Estimated by a model fitted to DFT

4H-carborundum [P6_3mc, #186], F–O defect pair (F(C)–O(C)) / estimated hybrid DFT (HSE06) / association energy for EF at the CBM (positive if bound): 1.72 eV
polar orthorhombic hafnium(IV) oxide [Pca2_1, #29], N–Sc defect pair (N(O)–Sc(Hf)) / ML-predicted hybrid DFT (HSE06) / association energy for N(O)••• + Sc(Hf)′ -> (N(O)–Sc(Hf))•• (positive if bound): 0.98 eV
wurtzite gallium mononitride, Nb–P defect pair (Nb(Ga)–P(N)) / ML-hybrid DFT (HSE06) / association energy for neutral pair from neutral constituents (positive if bound): 0.34 eV